Output of a DFT surrogate for known or invented materials (not first-principles results).

At the ML-r2SCAN+rVV10 with HSE06 band edges level, P63/mmc Hf(10-11) on P-3m1 Ag2BaS2(10-11), fit 3 (remark: this method failed a lab check) shows an electron injection barrier of -0.11 eV.
At the ML-r2SCAN level, TaTiCsO5 (space group Pnma, No. 62) shows a predicted energy band gap of 3.71 eV.
According to ML-HSE06 + spin-orbit coupling, Si0.34375Ge0.65625/Si0.4375Ge0.46875Sn0.09375 on GaAs(001) (remark: this method failed a lab check) has a valence band offset (first layer relative to the second layer) of -0.03 eV.
According to ML-r2SCAN, the (101) surface of HfCeSrPN5 (space group Fmmm, No. 69) has a γ_surf of 1.46 J/m².
According to ML-HSE06, RuAlSbS2 (space group Pca21, No. 29) has an ion-clamped dielectric constant of 10.9.
According to ML-r2SCAN, the (100) surface of Be3RaO4 (space group P-1, No. 2) has an E_vac − E_VBM of 4.40 eV.
According to ML-r2SCAN, CuAl3As2Se2 (space group P63/m) (temperature: 300) has an isotropic average of the lattice thermal conductivity tensor at 300 K without isotopic disorder (phonon Boltzmann equation, r2SCAN meta-GGA) of 8.3 W/(m K).
According to ML-HSE06, Ge–Sb–Te–Se glass (19 at.% Ge, 17 at.% Sb, 24 at.% Te and 40 at.% Se) (remark: a learned potential made the glass) has a predicted Eg (without band tails) of 1.72 eV.